Throughout this document, values are a machine-learned model's estimates of what the named functional would produce, not calculations or measurements. Some random noise has been added.

Within the ML-estimated HSE06 approximation, the complex binding energy (sum of the two neutral formation energies minus that of the neutral pair) for vanadium occupying one Ga site and a single C interstitial side by side in In0.5Ga0.5As, with In and Ga in alternate (001) planes (the real alloy is mostly random) takes the value 2.0 eV.
If ML-estimated HSE06 is used for zinc-blende ZnTe containing an interstitial Ag atom and the Na_i defect as nearest neighbours (remark: all defects neutral), the resulting defect-pair binding energy is about 0.83 eV.
For the work of adhesion (energy per area to part the interface into relaxed surfaces, leaving the impurity where the energy is lower) of Fe(110)/Pd-ended delafossite-type PdCoO2(0001) with C at a coverage of 0.75 ML between film and substrate (remark: not checked against measurements), ML-estimated r2SCAN yields about 3.7 J/m2.
The table lists the ML-estimated r2SCAN relaxed adhesion energy (work per area to split the interface, minimized over which surface keeps the impurity) for the Pd(111)-on-wurtzite-type BeO(10-10) interface carrying Cl at 0.55 monolayer coverage (remark: not checked against measurements) as 0.19 J/m².
Using ML-estimated HSE06, we find that the neutral-state binding energy for an extra Ti atom between lattice sites and the Mn interstitial in adjacent positions in the zinc-blende ZnSe lattice is about 2.47 eV.
Our ML-estimated HSE06 estimate of the association energy (energy released on pairing, with all species neutral) for a complex of an extra Ta atom between lattice sites and the Mo monovacancy at nearest-neighbour separation in MoS2 (P63/mmc) is 6.6 eV.
In the ML-estimated HSE06 description of a complex of an extra Zr atom between lattice sites and Sc substituting for Si at nearest-neighbour separation in SiGe, ordered as zinc blende (the real alloy is random), the neutral binding energy (referenced to the two isolated neutral defects, positive if pairing is favoured) is about 2.22 eV.
System: one Bi atom in place of a host Si atom where TiSe (relaxed from COD 1538229) meets Si(001) (remark: an idealized interface); functional: ML-estimated r2SCAN; dopant segregation energy: about -1.8 eV.
In the case of a defect pair in wurtzite GaN with the Au interstitial next to one Te atom in place of a host N atom, the association energy (energy released on pairing, with all species neutral) from ML-estimated HSE06 is about 1.8 eV.
The short answer is that the ML-estimated r2SCAN work of separation (relaxed, with the impurity staying on whichever surface gives the lower energy) for a film of Au(111) on baddeleyite-type ZrO2(001) with S at 1/3 monolayer coverage at the interface (remark: not checked against measurements) is 0.09 J/m².
Estimated segregation energy per atom (most stable interface position minus a position inside the semiconductor) for the GdSi2 (ThSi2 type)/Si(001) heterointerface hosting B on a host lattice site (remark: an idealized interface) (ML-estimated r2SCAN): about -0.5 eV.
